Output of a DFT surrogate for possibly hypothetical materials (not simulated directly).

[ML-r2SCAN+rVV10 with HSE06 band edges] ScS(100) (Fm3̄m) on AlNbO₄(110) (C2/m) (remark: this method failed a lab check): electron barrier = 0.44 eV
[ML-r²SCAN] NaY₂RuO₆ in #14: shear modulus = 63 GPa
[ML-r²SCAN] AgZn deposited on InGaP₂(110): interface energy = 0.67 J/m²
[ML-r²SCAN] AlTlSn₅F₁₆ in #2: predicted band gap = 3.93 eV